ML-r2SCANh predicts that scandium hydroxide (space group P6_3/m, No. 176) has a formation energy of -2.04 eV per atom.

ML-HSE06 + SOC predicts that the In0.125Ga0.875As0.5625Sb0.4375–AlP1−xSbx (x = 0.3125) heterointerface, pseudomorphic on GaAs(001) (remark: this method failed a lab check) has a hole barrier from the first layer into the second of 0.82 eV.